# A fitted model's guesses for materials that may not exist

Cl3F6Sb in Cmce, No. 64 was studied in ML-r²SCAN+rVV10, where its valence-band hole effective mass equals 7.7 m₀.
Within ML-r²SCAN+U, Al2B6O18TlY3 in C2/c, No. 15 is found to have a valence-band hole effective mass of 8.7 m₀.
O4PbSr2 in Pbam, No. 55 was studied in an ML model of a calculation of effective masses (r²SCAN on HSE06's structure, without spin-orbit coupling), where its avg. m_h* equals 2.90 m₀.
PdS4Zr2 in C2/m, No. 12 was studied in ML-r²SCAN, where its valence-band hole effective mass equals 0.65 m₀.
Within ML-r²SCAN+rVV10, Cs3Ga2KO5 in I-42d, No. 122 is found to have a valence-band hole effective mass of 11.7 m₀.
Ac3F11Nb2Se6 in Pbcm, No. 57 was studied in ML-r²SCAN+rVV10, where its valence-band hole effective mass equals 1.89 m₀.
As4EuNaO12 in P21/c, No. 14 was studied in ML-r²SCAN, where its valence-band hole effective mass equals 18.8 m₀.
As2BeLi4 in R-3m, No. 166 was studied in ML-r²SCAN, where its valence-band hole effective mass equals 0.63 m₀.
AcNiO6Tc in P312, No. 149 was studied in ML-r²SCAN+U, where its valence-band hole effective mass equals 3.7 m₀.
InO7P2Rb in P21/c, No. 14 was studied in ML-r²SCAN, where its valence-band hole effective mass equals 7.4 m₀.
Within ML-r²SCAN+rVV10, averaged at 300 K, Ag2GeMgS4 in P-1, No. 2 is found to have an avg. m_h* of 1.51 m₀.
Within ML-r²SCAN+rVV10, Sr4GeAs4 in P-43n is found to have a valence-band hole effective mass of 1.06 m₀.
Cu2MgOSe3Si in Pmn21, No. 31 (carriers: holes) was studied in ML-HSE06 with spin-orbit coupling where it matters, averaged at 300 K, over all directions, where its direction-averaged hole mass from HSE06 equals 0.82 m₀.
C11H15N5O6 in P21, No. 4 was studied in ML-r²SCAN+rVV10, where its valence-band hole effective mass equals 12.0 m₀.
Within ML-r²SCAN, F4PdTl2 in C2/m, No. 12 is found to have a valence-band hole effective mass of 2.15 m₀.
AgIn2AsS2 in I-4m2 was studied in ML-HSE06 with spin–orbit coupling, where its valence-band hole effective mass equals 0.67 m₀.
CaRb2Se6Th2 in C2/m, No. 12 was studied in ML-r²SCAN+rVV10, where its valence-band hole effective mass equals 2.04 m₀.
Be2VCdInAg2S7 in P-1 was studied in ML-r²SCAN, where its valence-band hole effective mass equals 3.9 m₀.
Within ML-r²SCAN+U, BiCoO6RuSr in Pc, No. 7 is found to have a valence-band hole effective mass of 5.4 m₀.
ClPbS4Sb in Pmn21, No. 31 was studied in ML-r²SCAN, where its valence-band hole effective mass equals 1.41 m₀.
Fr2Te2 in Immm, No. 71 was studied in ML-r²SCAN+rVV10, where its valence-band hole effective mass equals 0.95 m₀.
Within ML-r²SCAN+rVV10, As2F18PbXe3 in C2/m, No. 12 is found to have a valence-band hole effective mass of 3.6 m₀.
Within ML-r²SCAN, As2Li3Y in P-3m1, No. 164 is found to have a valence-band hole effective mass of 0.319 m₀.
Within ML-r²SCAN+rVV10, CsCuPS4 in C2 is found to have a valence-band hole effective mass of 3.6 m₀.